Estimates, from a fitted model

# ML-estimated coefficient of thermal expansion [10⁻⁶ K⁻¹]; ML-estimated formation energy [eV/atom]; ML-estimated average volume per atom [Å³]; ML-estimated shear modulus [GPa]; ML-estimated thermal conductivity [W/(m K)]
Mo2MnO6: 8 -2.05 12.41 43.0 4.88
CeCoGa6: 15 -0.44 17.72 49.2 25.4
CeP2TeO9: 9 -2.50 13.98 34.4 2.57
MgNb: 11 0.06 19.41 41.7 33.1
LiC4NO8: 26 -1.21 12.15 10.5 1.95
Eu0.5Sr0.5: 27 -0.07 51.1 7.3 10.3
AgCo2Ge: 13 0.03 13.08 59 24.5
KAl(MoO4)2 (C2/c): 19 -2.35 15.69 22.0 2.82
ErGe0.05Si1.62: 12 -0.67 18.79 59 12.4
Fe1.68Rh0.32: 11 -0.05 12.48 72 42.6
Pb0.86Cd0.14Te: 21 -0.36 32.9 22.2 0.96
Yb0.32Sc0.68BO3: 4.6 -3.37 10.54 73 7.6
Tb6TeO12: 9 -3.42 13.71 77 2.37
CoOBr: 17 -0.91 17.68 18.9 5.8
BaGe4 (Aea2): 16 -0.35 24.2 23.7 6.7
Os0.95C0.05: 5.3 -0.01 13.71 254 61
Pd3SnO8: 6.1 -0.79 10.90 82 23.0
Ga2Fe2Ir2O9: 7.0 -1.54 10.62 73 6.4
Ce2Dy2O7: 10 -3.85 13.92 77 5.6
KBr0.02Cl0.98: 39 -2.27 31.3 9.2 5.0
Al1.002Fe0.0026Sc0.0004HO2: 9 -2.60 7.23 128 10.7
PrPO3 (P21/m): 13 -3.20 13.58 48.1 2.72
KNdZr2O6: 7.7 -3.56 13.99 82 2.83
YMn0.83Ga0.17O3: 9 -3.03 12.04 71 2.86